* In0.1875Ga0.8125As0.3125Sb0.6875/In0.0625Ga0.9375Sb on InAs(001): ML-HSE06 + SOC (remark: this method failed a lab check) conduction band lineup (second layer measured from the first layer) 0.3 eV
* InxGa1−xP (x = 0.6875)/Si1−xGex (x = 0.875) heterojunction (substrate: Ge(110)): ML-HSE06 + SOC (remark: this method failed a lab check) conduction band lineup (second layer measured from the first layer) -0.1 eV
* In0.9375Ga0.0625As0.4375P0.5625/In0.25Al0.5625Ga0.1875As0.375Sb0.625 heterojunction (substrate: InAs(001)): ML-HSE06 + SOC (remark: this method failed a lab check) conduction band lineup (second layer measured from the first layer) 0.8 eV
* GaAs/InxAl1−xAs (x = 0.875) heterojunction (substrate: GaAs(001)): ML-HSE06 + SOC (remark: this method failed a lab check) conduction band lineup (second layer measured from the first layer) -0.4 eV